{"compound": "V3Si3AsS2", "space_group": "C2/m", "system": "(112) surface", "method": "ML-BEEF-vdW, on RPBE's structures", "energy of adsorption Ead of hydrogen at the BEEF-vdW level [eV]": -0.3}
{"compound": "TiAlBe4", "space_group": "F-43m", "system": "(110) surface", "method": "ML-RPBE", "DFT-RPBE adsorption energy E_ads of H [eV]": -0.7}
{"compound": "Hf6Mn5Sb3", "space_group": "Fddd", "system": "(010) surface", "method": "an ML model of the study of adsorption in HSE06 (starting from r2SCAN's structures)", "hybrid-DFT (HSE06) adsorption energy for *H [eV]": -1.2}
{"compound": "(10-11)-oriented Th2SbP surface", "space_group": "R-3m, rhombohedral", "method": "an ML model of the study of adsorption in HSE06 (starting from r2SCAN's structures)", "hybrid-DFT (HSE06) adsorption energy for *Cl [eV]": -2.6}
{"compound": "(1 1 0)-oriented Mg4CoCu3Sb4 surface", "space_group": "F-43m, cubic", "method": "an ML model of the study of adsorption in HSE06+D4 (starting from r2SCAN's structures)", "N adsorption energy (HSE06+D4) [eV]": 0.0}
{"compound": "(01-13)-oriented Sc2MoOs3 surface", "space_group": "P-3m1, trigonal", "method": "ML-r²SCAN", "DFT-r2SCAN adsorption energy of atomic hydrogen [eV]": -1.2}
{"compound": "(1 0 2)-oriented ScNi2Rh surface", "space_group": "P4/mmm, tetragonal", "method": "ML-r²SCAN", "DFT-r2SCAN adsorption energy of atomic hydrogen [eV]": -1.0}
{"compound": "(0 0 1)-oriented ReMnIr6 surface", "space_group": "P4/mmm, tetragonal", "method": "an ML model of the study of adsorption in HSE06 (starting from r2SCAN's structures)", "CO adsorption energy (HSE06) [eV]": -2.2}
{"compound": "(21-37)-oriented ZrB surface", "space_group": "R-3m, rhombohedral", "method": "ML-r²SCAN", "DFT-r2SCAN adsorption energy of atomic hydrogen [eV]": -1.3}
{"compound": "(1 1 1)-oriented Zr4CuSb7 surface", "space_group": "P4bm, tetragonal", "method": "ML-r²SCAN", "DFT-r2SCAN adsorption energy of atomic hydrogen [eV]": -0.4}
{"compound": "SrRuO3", "space_group": "P63/mmc", "system": "(0001) surface", "method": "ML-RPBE", "energy of adsorption of OH (GGA-RPBE) [eV]": -0.3}
{"compound": "(1 1 1)-oriented SeGe2 surface", "space_group": "Cmmm, orthorhombic", "method": "ML-RPBE", "energy of adsorption of CH3 (GGA-RPBE) [eV]": 0.7}